Properties predicted by machine learning for materials that may not exist (not simulated directly)

[ML-r2SCAN+rVV10] SnTe2Y3 (Cm, no. 8): ΔEf = -1.4 eV/atom
[ML-r2SCAN+rVV10] K2MgHgI6 (Cm): ΔEf = -1.1 eV/atom
[ML-r2SCAN] Sc4B3C4 (P-1): ΔEf = -0.7 eV/atom
[ML-r2SCAN+rVV10] B2C13Ca15 (R-3c, no. 167): ΔEf = -0.2 eV/atom
[ML-r2SCAN+U] AsLi2MnO7P (I4mm, no. 107): ΔEf = -2.1 eV/atom
[ML-r2SCANh] BaCa4O5 (C2/m, no. 12): ΔEf = -3.0 eV/atom
[ML-r2SCAN+rVV10] BiPo2S7 (I4/mmm, no. 139): ΔEf = 0.0 eV/atom
[ML-r2SCAN] Ga3Pt4Ti (Pmma, no. 51): ΔEf = -0.8 eV/atom
[ML-r2SCAN+U] Cr3O14Rh2SnTa2 (P42nm, no. 102): ΔEf = -2.3 eV/atom
[ML-r2SCAN+rVV10] GaK2LaS4 (P2/m, no. 10): ΔEf = -1.6 eV/atom
[ML-r2SCAN] Ce3Hf2In3Bi2As5O10 (C2/c): ΔEf = -2.2 eV/atom
[ML-PBEsol] AuCoFe2 (Fm-3m, no. 225): ΔEf = 0.2 eV/atom
[ML-r2SCAN+rVV10] Ba9As2Se6 (Pnnm): ΔEf = -2.0 eV/atom
[ML-r2SCAN+rVV10] Bi9Ca4Mg9 (P63/mcm, no. 193): ΔEf = -0.6 eV/atom
[ML-r2SCAN] C3H9NOSi (P21/c, no. 14): ΔEf = -0.4 eV/atom
[ML-r2SCAN] Al2AuNa2 (Pmmm, no. 47): ΔEf = -0.2 eV/atom